Q: What does ML-r²SCANh give for DyLuAg2Se2S2 in Pna21?
A: The optical dielectric constant is 6.76.

Task: estimate the ML-DFT-HSE06 result for Y3OsO7 in P21/m, monoclinic.
Answer: optical dielectric constant 4.62

Task: estimate the ML-DFT-HSE06 result for Cr2ZrO8 in Pmn21, orthorhombic.
Answer: optical dielectric constant 3.54

Task: estimate the ML-HSE06, on the structure from r²SCAN+U result for Li2CoO3 in Fddd, orthorhombic.
Answer: optical dielectric constant 5.63

Q: What does ML-DFT-HSE06 give for ordered BeSi0.375Sn0.5Ge0.125N2 in P2/m, monoclinic?
A: The optical dielectric constant is 4.80.

Q: What does ML-DFT-r2SCAN give for CaAl2Bi5Rh3O16 in R32?
A: The optical dielectric constant is 6.72.

Task: estimate the ML-DFT-r2SCAN result for CdHgS2 in Pmc21.
Answer: optical dielectric constant 7.07

Q: What does ML-DFT-r2SCAN give for Ag2Se6Na2O4·2H2O in C2/m, monoclinic?
A: The optical dielectric constant is 4.38.

Q: What does ML-DFT-HSE06 give for Li3ThNbZn2Cu2Se9 in P-4, tetragonal?
A: The optical dielectric constant is 5.83.

Task: estimate the ML-r²SCAN and r²SCAN+rVV10 result for BaHfSeS2 in P4/mmm.
Answer: optical dielectric constant 8.4

Q: What does ML-DFT-r2SCAN give for RbHP2O6 in C2/c?
A: The optical dielectric constant is 2.28.

Q: What does ML-DFT-r2SCAN give for K2CdSiO4 in Cc, monoclinic?
A: The optical dielectric constant is 2.78.

Q: What does ML-DFT-HSE06 give for Mo3Os2W4S12O6 in Cm, monoclinic?
A: The optical dielectric constant is 9.3.

Q: What does ML-HSE06, on the structure from r²SCAN+U give for Ca4Ni3H12Se2O19 in P21/c?
A: The optical dielectric constant is 2.86.

Task: estimate the ML-DFT-r2SCAN result for Na3TlY4Se2S6 in R-3m, rhombohedral.
Answer: r2SCAN-calculated ε_inf 5.42

Q: What does ML-DFT-r2SCAN give for CrTaO4 in Pnc2, orthorhombic?
A: The optical dielectric constant is 5.68.

Task: estimate the ML-DFT-HSE06 result for TlHf2V3O12 in R-3c, rhombohedral.
Answer: optical dielectric constant 3.77

Q: What does ML-DFT-HSE06 give for SbOF3 in P-1, triclinic?
A: The optical dielectric constant is 2.30.

Task: estimate the ML-DFT-HSE06 result for CoMn3O5 in P21/m, monoclinic.
Answer: optical dielectric constant 5.53

Task: estimate the ML-DFT-r2SCAN result for Li5LaMg2Si2Te10 in P21, monoclinic.
Answer: r2SCAN-calculated ε_inf 5.94

Task: estimate the ML-PBE0 result for Na3Sr2TaO6 in Fddd.
Answer: optical dielectric constant 3.08

Task: estimate the ML-DFT-r2SCAN result for MgPb2C2O7 in P-1, triclinic.
Answer: optical dielectric constant 3.79

Q: What does ML-DFT-r2SCAN give for Te3GeS8 in R-3m, rhombohedral?
A: The optical dielectric constant is 12.5.

Q: What does ML-DFT-HSE06 give for Y2Ni2O5 in Fdd2?
A: The optical dielectric constant is 4.18.

Q: What does ML-r²SCAN and r²SCAN+rVV10 give for Sr2SnSe3 in Immm, orthorhombic?
A: The optical dielectric constant is 8.2.

Task: estimate the ML-r²SCAN and r²SCAN+rVV10 result for HgP12N6H8Br2 in P-1, triclinic.
Answer: optical dielectric constant 4.42

Task: estimate the ML-DFT-HSE06 result for AgCrGeS3 in Cmcm, orthorhombic.
Answer: optical dielectric constant 9.7

Q: What does ML-DFT-HSE06 give for Ba2SiSe3S in P21/m, monoclinic?
A: The optical dielectric constant is 4.92.

Task: estimate the ML-r²SCAN+U result for K2U2O7 in P21/c, monoclinic.
Answer: optical dielectric constant 3.79

Task: estimate the ML-DFT-HSE06 result for PtSnS4 in C2/m, monoclinic.
Answer: optical dielectric constant 8.6

Task: estimate the ML-r²SCAN+rVV10 and HSE06 result for CdNb2F12 in P-1, triclinic.
Answer: optical dielectric constant 2.33

Q: What does ML-DFT-HSE06 give for Y2Sc11Ta3O27 in Pm, monoclinic?
A: The optical dielectric constant is 4.24.